Approximate values from a learned model for materials that may not exist

Calculations on Pnma LaScO3(001) on Pn-3m Cu2O(111) with ML-r2SCAN+rVV10 (remark: this method failed a lab check) yield a W_sep of 1.67 J/m^2. Calculations on a LaN(100)/TiO2(100) (P42/mnm) junction with ML-r2SCAN+rVV10 (remark: this method failed a lab check) yield a W_sep of 0.75 J/m^2. With ML-r2SCAN+rVV10, we obtain for an AlN(10-10)/cubic C(100) junction, lattice match 3 (remark: this method failed a lab check) a W_sep of 3.47 J/m^2. With ML-r2SCAN+rVV10, we obtain for a Ni2Si(001)/CaNb2O4(010) junction (remark: this method failed a lab check) a W_sep of 1.38 J/m^2. With ML-r2SCAN+rVV10, we obtain for a Ba2ZnAs2(010)/ZnF2(100) junction, lattice match 4 (remark: this method failed a lab check) a W_sep of 0.86 J/m^2. With ML-r2SCAN+rVV10, we obtain for a TaAs(001)/HfN(100) junction (remark: this method failed a lab check) a W_sep of 3.28 J/m^2. Calculations on a 4H SiC(11-20)/MoO3(100) junction with ML-r2SCAN+rVV10 (remark: this method failed a lab check) yield a W_sep of 1.23 J/m^2. Calculations on a LaFeO3(001)/FeRh(100) junction with ML-r2SCAN+rVV10 (remark: this method failed a lab check) yield a W_sep of 2.46 J/m^2. Calculations on a LaNbO4(010)/TiC(100) junction with ML-r2SCAN+rVV10 (remark: this method failed a lab check) yield a W_sep of 1.10 J/m^2. Calculations on Pm-3m TlBr(110) on C2/m SrBi2O4(100) with ML-r2SCAN+rVV10 (remark: this method failed a lab check) yield a W_sep of 0.34 J/m^2. With ML-r2SCAN+rVV10, we obtain for a ZrSi(111)/Rh(111) junction, lattice match 2 (remark: this method failed a lab check) a W_sep of 4.77 J/m^2. With ML-r2SCAN+rVV10, we obtain for R-3c LaAlO3(11-20) on P-3m1 Ag2BaS2(0001) (remark: this method failed a lab check) a W_sep of 0.69 J/m^2. With ML-r2SCAN+rVV10, we obtain for an AlGaN2(100) [wurtzite (11-20)]/Cu(100) junction (remark: this method failed a lab check) a W_sep of 2.21 J/m^2. With ML-r2SCAN+rVV10, we obtain for I41md NbP(001) on R-3m SnSb2Te4(0001) (remark: this method failed a lab check) a W_sep of 2.22 J/m^2. Calculations on a Ni2Si(001)/InGaAs2(112) [zincblende (110)] junction, lattice match 3 with ML-r2SCAN+rVV10 (remark: this method failed a lab check) yield a W_sep of 1.89 J/m^2. With ML-r2SCAN+rVV10, we obtain for Fd-3m Ca2Nb2O7(110) on P63/mmc InGaO3(11-20) (remark: this method failed a lab check) a W_sep of 1.31 J/m^2.